These calculated values have been blurred a little, so none is exact

4H-SiC [P63mc], B on Si's site next to N on C's site by approximate HSE06 -> E_bind for EF at the CBM (isolated defects minus complex) 0.9 eV